- Tl2CuSbS4 [I-4]: ML-r2SCAN+rVV10 hole effective mass m_p* 1.01 m_0
- Gd3Pd3Ga8 [Immm]: ML-DFT (r2SCAN) incompressibility 101 GPa
- orthorhombic BaB2Se6(001)/zircon-type NbBO4(110) heterointerface: ML-r2SCAN+rVV10 with HSE06 band edges valence-band edge of BaB2Se6 above that of NbBO4 3.18 eV
- AgMg(110) on SiO2(001) (α-cristobalite structure): ML-r2SCAN+rVV10 (remark: this method failed a lab check) work of separation W_sep 1.95 J/m2
- MnInCuBO4 [P-1], temperature: 300 K: ML-DFT (r2SCAN) lattice thermal conductivity without isotope scattering 2.96 W m⁻¹ K⁻¹
- Hf3Mn2Ga4 [C2/m], (001) surface: ML-RPBE RPBE ΔE_ads(*C) 1.44 eV
- Y2Sc2C3 [I213]: ML-hybrid DFT (HSE06) predicted bandgap energy 1.12 eV
- non-crystalline Al0.76Zr0.18Si0.06O1.62: ML-r2SCAN+rVV10 (remark: a learned potential made the glass) energy of formation -3.29 eV per atom
- GaN/In0.0625Al0.875Ga0.0625N heterojunction grown on AlN(10−10): ML-HSE06 with spin–orbit coupling (remark: this method failed a lab check) conduction-band edge of In0.0625Al0.875Ga0.0625N above that of GaN 0.77 eV
- ReFeSi [P3m1]: ML-DFT (r2SCAN) incompressibility 273 GPa
- ordered Ba0.5Ca0.5Mg [P4/mmm]: ML-DFT (r2SCAN) shear modulus 12.2 GPa
- X1-La2SiO5(010)/rhombohedral RbSmO2(10-11) heterointerface: ML-r2SCAN+rVV10 with HSE06 band edges (remark: 4f levels left out) valence-band edge of La2SiO5 above that of RbSmO2 -0.62 eV